1. LiPd in Pm-3m, (210) surface: ML-r²SCAN WF 3.63 eV
2. LaCuSbO in P4/nmm: ML-r²SCAN formation energy per atom -1.86 eV per atom
3. SbSiSe3 in R-3, (0001) surface, from the bulk band edges: ML-r²SCAN+rVV10 ionization potential (IP) 5.00 eV
4. amorphous In80Nb17Sn3 oxide: ML-r²SCAN+rVV10 (remark: a learned potential made the glass) modulus of elasticity 103 GPa
5. AuCu3/InGaAs2(110) Schottky contact: ML-r²SCAN with HSE06 band edges (remark: this method failed a lab check) n-type Schottky barrier 0.02 eV
6. Cs2AuSbSe4 in Pnma: ML-r²SCAN+rVV10 me* 0.79 m_0
7. Ni3Cu in I4/mmm, (112) surface: ML-r²SCAN CO adsorption energy (r2SCAN) -2.00 eV
8. Pt13Ag3 in R-3m: ML-r²SCAN estimated band gap 0.00 eV
9. amorphous In0.16Mo0.06Ge0.11Se0.67: ML-r²SCAN+rVV10 (remark: a learned potential made the glass) modulus of elasticity 23.0 GPa
10. amorphous Ho0.7Si0.3O1.41N0.16 on 4H-SiC: ML-r²SCAN with hybrid band edges (remark: a learned potential made the glass; this method failed a lab check; 4f levels left out) conduction band discontinuity (Ho0.7Si0.3O1.41N0.16 relative to 4H-SiC) 0.93 eV
11. Li8TaNb7O24 in R3, vanadium incorporated on the O sublattice, growth conditions most conducive to defect formation: ML-r²SCAN with HSE06 band edges (remark: further charges may be stable) defect formation enthalpy with the Fermi energy at midgap -0.07 eV
12. Ti7Ni3Se3S5 in Pmm2: ML-r²SCAN estimated band gap 0.00 eV
13. amorphous Fe62B20Al18: ML-r²SCAN (remark: a learned potential made the glass) energy of formation from the elements -0.04 eV per atom
14. Ba6Ta2Mo2O15 in P21: ML-r²SCAN+U and HSE06 εs 25.6
15. SrGdAuSe3 in P1: ML-r²SCAN+rVV10 formation energy per atom -1.67 eV per atom
16. amorphous Nb0.45Ti0.33Ta0.22O2.33: ML-r²SCAN+rVV10 (remark: a learned potential made the glass) ρ 4.99 g/cm³
17. Rb2Ce4Nb4Cu4S19 in I-42m: ML-r²SCAN formation energy per atom -1.42 eV per atom
18. InNiPbW2 in Pm-3m: ML-r²SCAN estimated band gap 0.00 eV
19. V2BrClF4 in P2/m: ML-r²SCAN+U and HSE06 εs 6.35
20. amorphous Al0.7Ti0.17Si0.13O1.65: ML-r²SCAN+rVV10 (remark: a learned potential made the glass) modulus of elasticity 139 GPa
21. BaMgO2 in Pna2_1: ML-r²SCAN mh* 3.9 m_0
22. film of Cmce LaOS(201) on F-43m SiGe(110): ML-r²SCAN+rVV10 (remark: this method failed a lab check) work of separation 1.44 J/m2
23. film of P6_3/mmc TaS2(0001) on Cmcm Ta3N5(001), fit 2: ML-r²SCAN+rVV10 (remark: this method failed a lab check) work of separation 0.74 J/m2
24. β-Sc2O3/β-AlGaO3 heterojunction grown on β-Al1.25Ga0.75O3(001): an ML model of a dielectric-dependent hybrid + SOC (remark: this method failed a lab check) valence band offset Ev(β-Sc2O3) − Ev(β-AlGaO3) 0.23 eV